Ba₂Sr [No. 194] has an ML-estimated melting point of approximately 863 K.

OK so Ru₀.₉₆Ti₀.₀₄O₁.₉₅ has an ML-estimated microhardness of 1604 HV.

Similarly, the ML-estimated lattice parameter a of EuPdSi (space group No. 189) is 5.490 ångströms.

"Br₂CaO₆","ML-estimated elastic constant C11","77 GPa"

The ML-estimated Debye temperature of SrCu3Ni6Ge5 is on the order of 376 K.

The room-temperature ML-estimated C44 of Cr₀.₅₇Ru₀.₄₃ comes to 111 GPa.

For CRu₂ (space group No. 194): ML-estimated bulk modulus K ≈ 311 GPa

The ML-estimated elastic constant C12 of Na₂Si₇, for what it's worth, is 34.9 GPa.

-- ML-estimated formation enthalpy of Eu₂H₆Pd is -0.57 eV per atom

Right, the ML-estimated band gap of YErS3 is 2.75 eV.

Among its properties, Ca0.98Sn0.02P2O6 has an ML-estimated band gap of 7.89 eV.

In addition, the ML-estimated characteristic Debye temperature of SrCo₂N₁.₃Sb₀.₇ is 270 K.